Machine-learning estimates for possibly hypothetical materials (not calculations)

formula, theory, remark, work of separation [J/m^2]
NbP (001)/stannite Cu2ZnSnSe4 (001), ML-r2SCAN+rVV10, this method failed a lab check, 2.76